Surrogate-model predictions

* 3C-SiC (space group F-43m), substitutional Cl on the Si site in the first coordination shell of the B-on-C substitution: ML-estimated HSE06 binding energy of the +2 complex 3.03 eV
* monoclinic HfO2, nearest-neighbour configuration of the Co interstitial and interstitial Ni: ML-estimated HSE06 energy lowering upon pairing, Co_i(+1) + Ni_i(+1) → Co_i–Ni_i(+2) 0.01 eV